# ML estimates for real and hypothetical materials

formula & space group & case & theory & remark & result \\
\hline
Cd4TePb15Se6O12 & I4/m & - & ML-DFT-HSE06 & - & predicted bandgap energy 1.38 eV \\
amorphous Ta21.3Nb5.8La2O70.8 & - & - & ML-r2SCAN+rVV10 & a learned potential made the glass & dens. 6.76 g cm⁻³ \\
Li3Y3TiS8 & R-3m & - & ML-DFT-r2SCAN & - & predicted bandgap energy 1.49 eV \\
CaRaGa4O8 & P21 & (101) surface & ML-DFT-r2SCAN & - & ionization potential (IP) 5.47 eV \\
amorphous Ti13Nb9.5Zr9.2O68.3 & - & - & ML-r2SCAN with HSE06's shift & a learned potential made the glass; this method failed a lab check & predicted Tauc gap 4.16 eV \\
a-La2Ba2O5/4H-SiC stack & - & - & ML-r2SCAN with hybrid band edges & a learned potential made the glass; this method failed a lab check & conduction-edge offset (insulator relative to the semiconductor) -0.32 eV \\
amorphous Si67As14B11Al8 oxide & - & - & ML-r2SCAN with HSE06's shift & a learned potential made the glass; this method failed a lab check & predicted Tauc gap 6.11 eV \\
Y3Ga2Ge2 & C2/m & (10-1) surface & ML-DFT-r2SCAN & - & electron work function 3.50 eV \\
Ba2LaLuY2O8 & P21 & (021) surface & ML-DFT-r2SCAN & - & surface energy γ 1.07 J m-2 \\
K2Ca2Si2O7 & P21 & - & ML-DFT-r2SCAN & - & hole effective mass mp* 11.7 m0 \\
Pb(110)–1L-SnS2 interface & - & - & ML-r2SCAN+rVV10 with HSE06 band edges & this method failed a lab check & electron Schottky barrier 0.16 eV \\
Li5NAt2 & Immm & Mn_At defect & ML-DFT-HSE06 & further charges may be stable & charge-state transition level (+/0) referenced to the VBM 1.17 eV \\
Ni4As3Se5 & R3 & - & ML-DFT-HSE06 & - & predicted bandgap energy 0.00 eV \\
DyHI2 & P63/mmc & (10-10) surface & ML-r2SCAN+rVV10 & 4f levels left out & ionization potential (IP) 6.16 eV \\
β-Al0.5In0.5GaO3/β-Al0.75In0.25GaO3 on β-Al0.5In0.25Ga1.25O3(010) & - & - & an ML model of a dielectric-dependent hybrid + spin-orbit coupling & this method failed a lab check & conduction band offset (second layer relative to the first layer) 0.61 eV \\
monolayer SnO on Ti(10-11) & - & - & ML-r2SCAN+rVV10 with HSE06 band edges & this method failed a lab check & electron Schottky barrier 1.73 eV \\
Ba3Bi on amorphous HfO2 & - & - & ML-DFT-r2SCAN & a learned potential made the glass & unrelaxed W_sep 2.33 J m-2 \\
HgMgSe (68.75% Hg)/GaAs heterojunction, (110) orientation, at the in-plane lattice constant of GaAs0.875P0.125 & - & - & ML-HSE06 + spin-orbit coupling & this method failed a lab check & valence band offset (first layer relative to the second layer) -0.22 eV \\
WP2(010) (Cmc21) deposited on Ge(111) (Fd-3m) & - & - & ML-r2SCAN+rVV10 & this method failed a lab check & ideal work of separation (W_sep) 1.57 J m-2 \\
BP(111)B (F-43m) with a Sr2TiO4(001) (I4/mmm) overlayer & - & - & ML-r2SCAN+rVV10 with HSE06 band edges & - & valence band offset (film relative to the substrate) -2.97 eV \\
Sr0.5Ca0.5TiO3/AgNbO3 heterojunction, (001) orientation, at the in-plane lattice constant of AgSbO3 & - & - & an ML model of a dielectric-dependent hybrid + spin-orbit coupling & this method failed a lab check & conduction band offset (second layer relative to the first layer) -0.77 eV \\
Ra2Sc3Al3Si2 & Fmm2 & - & ML-DFT-r2SCAN & - & K0 47.6 GPa \\
bcc Cr & - & dilute limit of Zn doping & ML-DFT-r2SCAN & - & enthalpy of dissolution of the solute from its elemental form 0.48 eV \\
SrCa5 & P63/mmc & - & ML-DFT-r2SCAN & - & plasma energy 2.86 eV \\